Surrogate-model predictions

Formula & Symmetry & Case & Functional & Result \\
\hline
YF3 & - & interstitial Zr atoms in the +2 charge state, orthorhombic & estimated r2SCAN & energy barrier for diffusion (excluding formation) 1.72 eV \\
ZnTe & F-43m & vacancy-mediated Hf diffusion, zinc-blende, on Zn's site, paired with a vacancy of Zn, charge -2 & estimated r2SCAN & diffusion barrier 1.57 eV \\
HfSiO4 & I41/amd & interstitial Cu carrying total charge 0, zircon-type & ML-HSE06 & migration barrier 0.19 eV \\
AlAs & F-43m & interstitial Au atoms with charge +1, zinc-blende & ML-estimated r2SCAN & energy barrier for diffusion (excluding formation) 0.43 eV \\
θ-Al2O3 & - & Pd(i) in the +1 charge state & surrogate r2SCAN & hopping barrier for long-range diffusion 0.36 eV \\
germanium & - & interstitial Sb with charge -1 & ML-estimated r2SCAN & hopping barrier for long-range diffusion 0.93 eV \\
SiC & - & +2 state of the As_C-V_C pair, 4H & estimated r2SCAN & rate-limiting migration barrier 5.32 eV \\
ZrO2 & P42/nmc & Mg interstitial in charge state +2, tetragonal & estimated HSE06 & migration barrier 2.09 eV \\
YOF & R-3m & -1 state of the Nb_Y-V_Y pair, rhombohedral & ML-predicted HSE06 & migration energy 3.45 eV \\
LaAlO3 & R-3c & interstitial I diffusion, rhombohedral, charge -1 & ML-predicted r2SCAN & energy barrier for diffusion (excluding formation) 1.2 eV \\
ZnO & P63mc & migration of interstitial Ti, wurtzite, charge +4 & ML-estimated HSE06 & migration barrier 1.53 eV \\
SnO2 & - & Fe interstitial [0], rutile & ML-estimated r2SCAN & migration enthalpy 0.42 eV \\
TaN & P-6m2 & H on the N site paired with a N vacancy, WC-type & ML-r2SCAN & migration barrier 3.09 eV \\
bixbyite In2O3 & - & In-site Mn with an adjacent In vacancy carrying total charge -4 & ML-r2SCAN & migration barrier 1.9 eV \\
AlN & - & Te on N moving with a neighbouring V_N with charge 0, wurtzite & surrogate r2SCAN & diffusion barrier 5.13 eV \\
Cu2O & - & interstitial S in the 0 charge state, cuprite & ML-r2SCAN & migration barrier 0.52 eV \\